Machine-learning estimates, not calculations

ML-estimated r2SCAN meta-GGA gives N migration by the interstitial mechanism in SiC (P63mc) (4H, charge +3) a migration barrier of 1.63 eV.